Surrogate-model predictions

We ran estimated HSE06 on a silver-for-hafnium substitution paired with a nickel interstitial defect (Ag_Hf–Niᵢ) in monoclinic HfO₂ and found that its E_bind (energy cost of separating the pair) for Ag_Hf (q = -1) + Niᵢ (q = +3) -> (Ag_Hf-Niᵢ) (q = +2) is 1.63 eV.

When a copper interstitial defect paired with a manganese interstitial defect (Cuᵢ–Mnᵢ) in beta-Ga₂O₃ in C2/m is calculated with ML-HSE06 (remark: shallow levels aren't counted), the transition level ε(+3/+2) measured from the VBM is 2.17 eV.

When diffusion of interstitial nickel in 3C-SiC (q = +2) is calculated with ML-predicted r2SCAN, the migration barrier is 2.83 eV.

We ran ML-predicted HSE06 on a carbon-for-arsenic substitution paired with a sodium interstitial defect (C_As–Naᵢ) in zinc-blende GaAs and found that its E_bind (energy cost of separating the pair) for EF at midgap is 0.25 eV.

When Al on Si's site next to a vacancy of Si in diamond cubic Si in Fd-3m is calculated with ML-HSE06, the E_bind (energy cost of separating the pair) for Al_Si (q = -1) + Va_Si (q = -1) -> (Al_Si-Va_Si) (q = -2) is 0.83 eV.

When diffusion of interstitial iron in zircon-type HfSiO₄ (q = +2) is calculated with surrogate r2SCAN, the migration barrier is 0.59 eV.

We ran ML-r2SCAN on diffusion of interstitial palladium in fluorite-type CaF₂ (q = +2) and found that its migration barrier is 2.03 eV.

We ran estimated HSE06 on a calcium-for-zirconium substitution paired with a tungsten-for-zirconium substitution (Ca_Zr–W_Zr) in monoclinic ZrO₂ in P2₁/c (remark: shallow levels aren't counted) and found that its transition level ε(+2/0) measured from the VBM is 0.88 eV.

We ran ML-estimated r2SCAN on vacancy-mediated hafnium diffusion on the yttrium sublattice in rhombohedral YOF (q = -2) and found that its migration barrier is 3.28 eV.

We ran ML-estimated HSE06 on a carbon-for-oxygen substitution paired with a lithium interstitial defect (C_O–Liᵢ) in wurtzite ZnO in P6₃mc and found that its E_bind (energy cost of separating the pair) for neutral defects is 1.32 eV.

When an aluminum-for-copper substitution paired with an indium-for-copper substitution (Al_Cu–In_Cu) in cuprite Cu₂O is calculated with ML-predicted HSE06, the E_bind (energy cost of separating the pair) for Al_Cu (q = 0) + In_Cu (q = 0) -> (Al_Cu-In_Cu) (q = 0) is 0.11 eV.

When a vacancy of Ge next to interstitial Na in diamond-cubic Ge in Fd-3m is calculated with surrogate HSE06 (remark: shallow levels aren't counted), the transition level ε(-1/-2) measured from the VBM is 0.3 eV.

We ran estimated HSE06 on a potassium-for-gallium substitution paired with a copper interstitial defect (K_Ga–Cuᵢ) in wurtzite GaN and found that its E_bind (energy cost of separating the pair) for neutral defects is 3.89 eV.

When an arsenic-for-aluminum substitution paired with a hafnium-for-aluminum substitution (As_Al–Hf_Al) in α-Al₂O₃ in R-3c is calculated with ML-predicted HSE06 (remark: shallow levels aren't counted), the transition level ε(+3/+1) measured from the VBM is 3.17 eV.

We ran ML-estimated r2SCAN on Ni migration by the vacancy mechanism in ZnS in F-43m (zinc-blende, on Zn's site, paired with a vacancy of Zn, charge -1) and found that its migration barrier is 1.27 eV.

When an oxygen-on-tin antisite defect paired with a chlorine interstitial defect (O_Sn–Clᵢ) in rutile SnO₂ in P4₂/mnm is calculated with estimated HSE06, the E_bind (energy cost of separating the pair) for neutral defects is 2.46 eV.